Ta(110)/CuAlS2(110) stack
functional: ML-r²SCAN+rVV10
remark: this method failed a lab check
work of separation per unit area: 2.47 J/m2